| crystal | symmetry | method | remark | result |
|---|---|---|---|---|
| melt-quenched amorphous Ge0.57Mg0.43O0.66N0.61 | - | ML-DFT-r2SCAN | a learned potential made the glass | static dielectric constant 10.7 |
| trigonal Rb2U(TaO4)2 | #147 | ML-DFT-HSE06 | - | predicted band gap 2.97 eV |